formula  space group  method  hole-polaron binding energy Eb [meV]
Sn2TeO  P21/m  ML-r2SCAN+rVV10 and r2SCAN  18